## film of V₂B₃ on Si(100), with segregated Ge
ML-r²SCAN results
interfacial energy σ: 1.80 J/m²

## NbB on 3C-SiC(001)
ML-r²SCAN results
interfacial energy σ: 2.50 J/m²

## monoclinic LaBi₃S₈ (Cm, No. 8), vacant Bi site
ML-HSE results
remark: further charges may be stable
(0/1+) defect level above the top of the valence band: 0.61 eV

## monoclinic CsZn₄(BO₃)₃ (P2/c, No. 13), neutral vacant O site, O-rich growth conditions
ML-r²SCAN results
ΔEf: 5.00 eV

## (0 0 1)-oriented orthorhombic Mo₁₂GaSi₃ surface (Pmmm, No. 47)
an ML model of the study of adsorption in HSE06 (starting from r2SCAN+rVV10's structures) results
hybrid-DFT (HSE06) adsorption energy for *S: -2.73 eV

## Ba7Sr5W4N16 (P21), W vacancy
ML-r2SCAN with HSE06 band edges results
remark: further charges may be stable
(0/1+) defect level above the top of the valence band: 1.88 eV

## Cu2HgGeSeS3 (Cm), Cl on S's site
ML-HSE results
remark: further charges may be stable
(0/1+) defect level above the top of the valence band: 0.91 eV

## tetragonal AgHg₂InS₄ (I-42m, No. 121)
ML-r2SCAN and r2SCAN+rVV10 results
electronic part of the relative permittivity (εel): 8.5